Values estimated by a neural network for real and hypothetical materials.

| Formula | Space group | Theory | Predicted bandgap [eV] |
|---|---|---|---|
| SiHSF | Pm | ML-r²SCAN+rVV10 | 4.57 |
| Ti3VC3N | Pmmm, orthorhombic | ML-r²SCAN | 0.00 |
| CaPd2Mg | Cmcm, orthorhombic | ML-r²SCAN | 0.00 |
| ordered Cs0.5Rb0.5UPaO6 | Cm, monoclinic | ML-r²SCAN | 2.14 |